Surrogate-model predictions

{"formula": "MoP(10-11) [P-6m2]/In2Ge2O7(111) [C2/m] interface", "xc": "ML-estimated r²SCAN+rVV10", "remark": "this method failed a lab check: work of separation", "ideal work of separation (W_sep) [J m⁻²]": 2.08}
{"formula": "Fm-3m Yb(100) on Pm-3m SrTiO3(100)", "xc": "ML-estimated r²SCAN+rVV10", "remark": "this method failed a lab check: work of separation", "ideal work of separation (W_sep) [J m⁻²]": 2.69}
{"formula": "Bi2O2Se(112) [I4/mmm]/KrF2(112) [I4/mmm] interface", "xc": "ML-estimated r²SCAN+rVV10", "ideal work of separation (W_sep) [J m⁻²]": 1.56}
{"formula": "Pd4S(001) [P-42_1c]/VN(100) [Fm-3m] interface", "xc": "ML-estimated r²SCAN+rVV10", "ideal work of separation (W_sep) [J m⁻²]": 2.22}
{"formula": "Cu2CdSnS4(001) [I-42m]/Si(111) [Fd-3m] interface", "xc": "ML-estimated r²SCAN+rVV10", "ideal work of separation (W_sep) [J m⁻²]": 1.65}
{"formula": "NbAs(103) [I4_1md]/Nb(100) [Im-3m] interface", "xc": "ML-estimated r²SCAN+rVV10", "ideal work of separation (W_sep) [J m⁻²]": 3.55}
{"formula": "Ta3S2(010) [Aem2]/ScGe2(021) [Cmcm] interface", "xc": "ML-estimated r²SCAN+rVV10", "ideal work of separation (W_sep) [J m⁻²]": 0.63}
{"formula": "TaN(11-20) [P-62m]/Ca2Ge(100) [Pnma] interface", "xc": "ML-estimated r²SCAN+rVV10", "remark": "this method failed a lab check: work of separation", "ideal work of separation (W_sep) [J m⁻²]": 1.56}
{"formula": "Fm-3m Cu(111) on Pm-3m LiTl(111)", "xc": "ML-estimated r²SCAN+rVV10", "ideal work of separation (W_sep) [J m⁻²]": 1.85}
{"formula": "Pnna BiTaO4(010) on Pnma LaInO3(110)", "xc": "ML-estimated r²SCAN+rVV10", "ideal work of separation (W_sep) [J m⁻²]": 1.13}
{"formula": "YB2(10-11) [P6/mmm]/MgS(100) [Fm-3m] interface", "xc": "ML-estimated r²SCAN+rVV10", "remark": "this method failed a lab check: work of separation", "ideal work of separation (W_sep) [J m⁻²]": 0.9}
{"formula": "V(110) on YPO4(100) (zircon structure)", "xc": "ML-estimated r²SCAN+rVV10", "remark": "this method failed a lab check: a work of adhesion's change between two substrates", "separation work [J m⁻²]": 1.28}
{"formula": "BN(0001) [P6_3/mmc]/K2S(111) [Fm-3m] interface", "xc": "ML-estimated r²SCAN+rVV10", "ideal work of separation (W_sep) [J m⁻²]": 0.24}
{"formula": "Zr2Ni(101) [I4/mcm]/CdF2(111) [Fm-3m] interface", "xc": "ML-estimated r²SCAN+rVV10", "remark": "this method failed a lab check: work of separation", "ideal work of separation (W_sep) [J m⁻²]": 2.54}
{"formula": "Fm-3m LaS(100) on P-6m2 WN(0001)", "xc": "ML-estimated r²SCAN+rVV10", "ideal work of separation (W_sep) [J m⁻²]": 3.99}
{"formula": "Ba2SnO4(001) [I4/mmm]/K2PtCl6(100) [Fm-3m] interface", "xc": "ML-estimated r²SCAN+rVV10", "ideal work of separation (W_sep) [J m⁻²]": 0.29}
{"formula": "Ag(100) [Fm-3m]/Bi12GeO20(110) [I23] interface", "xc": "ML-estimated r²SCAN+rVV10", "remark": "this method failed a lab check: work of separation", "ideal work of separation (W_sep) [J m⁻²]": 0.68}
{"formula": "Mo(110) on a Pb-ended tetragonal perovskite-type PbTiO3(100) substrate", "xc": "ML-estimated r²SCAN+rVV10", "remark": "this method failed a lab check: a work of adhesion's change between two substrates", "separation work [J m⁻²]": 1.18}
{"formula": "Ga4GeO8(001) [C2/m]/SrNiF6(11-20) [R-3m] interface", "xc": "ML-estimated r²SCAN+rVV10", "ideal work of separation (W_sep) [J m⁻²]": 0.87}
{"formula": "HoRh(111) [Pm-3m]/Nb3Pt(111) [Pm-3n] interface", "xc": "ML-estimated r²SCAN+rVV10", "ideal work of separation (W_sep) [J m⁻²]": 4.19}
{"formula": "Rh(100) [Fm-3m]/YSi2(11-20) [P6/mmm] interface", "xc": "ML-estimated r²SCAN+rVV10", "ideal work of separation (W_sep) [J m⁻²]": 4.31}
{"formula": "I4/mcm Ta5Si3(211) on Pm-3m YbHg(110)", "xc": "ML-estimated r²SCAN+rVV10", "ideal work of separation (W_sep) [J m⁻²]": 2.34}
{"formula": "In(001) [I4/mmm]/RuGe(100) [P2_13] interface", "xc": "ML-estimated r²SCAN+rVV10", "remark": "this method failed a lab check: work of separation", "ideal work of separation (W_sep) [J m⁻²]": 2.14}
{"formula": "Fm-3m VH2(111) on Im-3m W(110)", "xc": "ML-estimated r²SCAN+rVV10", "ideal work of separation (W_sep) [J m⁻²]": 4.64}